Properties of Na₄ScTbSe₅
ML-estimated second-order elastic constant C33: 52 GPa